## BaCaSi31SnRu [Cm], at 300 K
ML-r2SCAN results
isotopically pure lattice thermal conductivity: 8.2 W/(m K)

## Cs2KMgInSn3 [P2_12_12_1], temperature: 300 K
ML-r2SCAN results
isotopically pure lattice thermal conductivity: 0.316 W/(m K)

## Ti2Mn3GeO9 [P2_1], temperature: 300 K
ML-r2SCAN+U results
isotopically pure lattice thermal conductivity: 4.0 W/(m K)

## Sn3ZnIn4Te8 [P-4], at 300 K
ML-r2SCAN+rVV10 results
isotopically pure lattice thermal conductivity: 1.24 W/(m K)

## K7NbAs4 [Pmn2_1], temperature: 300
ML-r2SCAN+rVV10 results
mean lattice thermal conductivity with one isotope of each element at 300 K by the Boltzmann equation in r2SCAN: 0.51 W/(m K)

## MnPaSe3 [Cmcm], at 300 K
ML-r2SCAN results
isotopically pure lattice thermal conductivity: 1.40 W/(m K)

## CdAl2SnAs4 [I-42m]
ML-r2SCAN+rVV10 results
mean lattice thermal conductivity with one isotope of each element at 300 K by the Boltzmann equation in r2SCAN: 14.5 W/(m K)

## Ca2TiO4 [P4/mmm], temperature: 300 K
ML-r2SCAN results
isotopically pure lattice thermal conductivity: 6.0 W/(m K)

## YAgAsBr [P-3m1], at 300 K
ML-r2SCAN+rVV10 results
isotopically pure lattice thermal conductivity: 1.45 W/(m K)

## Au2InScO4 [P-3m1]
ML-r2SCAN results
mean lattice thermal conductivity with one isotope of each element at 300 K by the Boltzmann equation in r2SCAN: 18.0 W/(m K)

## Sr5OS4 [C2/m], temperature: 300 K
ML-r2SCAN+rVV10 results
isotopically pure lattice thermal conductivity: 4.7 W/(m K)

## CaCdTi2O6 [P2_1/m], temperature: 300 K
ML-r2SCAN results
isotopically pure lattice thermal conductivity: 3.11 W/(m K)

## HfBr2 [P6_3/mmc], temperature: 300
ML-r2SCAN+rVV10 results
mean lattice thermal conductivity with one isotope of each element at 300 K by the Boltzmann equation in r2SCAN: 19.2 W/(m K)

## LiHoTe2 [Fd-3m], temperature: 300
ML-r2SCAN+rVV10 results
mean lattice thermal conductivity with one isotope of each element at 300 K by the Boltzmann equation in r2SCAN: 1.59 W/(m K)

## TlCu(SO4)(OH) [P21/m]
ML-r2SCAN+rVV10 results
mean lattice thermal conductivity with one isotope of each element at 300 K by the Boltzmann equation in r2SCAN: 0.90 W/(m K)

## CeNd3S6 [P2_1/m], temperature: 300 K
ML-r2SCAN results
isotopically pure lattice thermal conductivity: 2.87 W/(m K)

## Li2MgSiTe2Se2 [Pmn2_1], temperature: 300 K
ML-r2SCAN+rVV10 results
isotopically pure lattice thermal conductivity: 4.4 W/(m K)

## Cu2TcO3 [C2/m], temperature: 300 K
ML-r2SCAN results
isotopically pure lattice thermal conductivity: 7.7 W/(m K)

## GdAgO3 [Pbcm], temperature: 300 K
ML-r2SCAN results
isotopically pure lattice thermal conductivity: 7.8 W/(m K)

## Zn2CdO3 [Cmc2_1], temperature: 300
ML-r2SCAN results
mean lattice thermal conductivity with one isotope of each element at 300 K by the Boltzmann equation in r2SCAN: 11.6 W/(m K)

## CaMgSiO4 [Cmcm], temperature: 300 K
ML-r2SCAN results
isotopically pure lattice thermal conductivity: 10.7 W/(m K)

## Ga2GeS4 [I-42m], temperature: 300
ML-r2SCAN results
mean lattice thermal conductivity with one isotope of each element at 300 K by the Boltzmann equation in r2SCAN: 7.3 W/(m K)

## K2CuAsS4 [Pmm2], temperature: 300
ML-r2SCAN results
mean lattice thermal conductivity with one isotope of each element at 300 K by the Boltzmann equation in r2SCAN: 0.64 W/(m K)

## Cu2RhO2F [P-1], temperature: 300 K
ML-r2SCAN+U results
isotopically pure lattice thermal conductivity: 8.0 W/(m K)